Machine-learning estimates, not calculations

- monoclinic ZrO$_2$ (space group P2$_1$/c, no. 14), nearest-neighbor Na$_\text{Zr}$–Nb$_\text{Zr}$ pair: ML-estimated HSE06 binding energy (positive if they attract) (Na_Zr(-3) + Nb_Zr(-1) → Na_Zr–Nb_Zr(-4)) -0.49 eV
- A-La$_2$O$_3$, nearest-neighbor F$_\text{O}$–Cl$_\text{i}$ pair: ML-estimated HSE06 binding energy (positive if they attract) (F_O(+1) + Cl_i(+1) → F_O–Cl_i(+2)) 0.02 eV